The numbers that follow are not calculations or measurements: all are machine-learned estimates of what the specified method would give. Some random noise has been added.

For the segregation energy (dopant energy at the best interface site minus that inside the semiconductor) of Sn at a site normally held by Si in the interfacial region of Sr5Si3/SiGe (001) (remark: an idealized interface), ML-estimated r²SCAN yields -0.2 eV.
We report the ML-estimated r²SCAN bulk-to-interface segregation energy for an extra Na atom between lattice sites at the ZrVSi/SiGe (001) interface (remark: an idealized interface) as -0.6 eV.
Our ML-estimated r²SCAN estimate of the dopant segregation energy for an extra F atom between lattice sites in the interfacial region of CaBi2 (relaxed from COD 7226121)/Si (001) (remark: an idealized interface) is -2.9 eV.
The ML-estimated r²SCAN segregation energy (dopant energy at the best interface site minus that inside the semiconductor) for an interstitial C atom in the interfacial region of TixZr1−xO2 (x = 0.8)/Ge (001) (remark: an idealized interface; a learned potential made the glass) is -0.7 eV.
